monoclinic Ca24Er2Al3Au8 [Pc]; ML-DFT (r2SCAN); interband ε2 (0.5 eV): 71
tetragonal Mg3Sc4Zn [I4/mmm]; ML-DFT (r2SCAN); lowest plasmon: 12.3 eV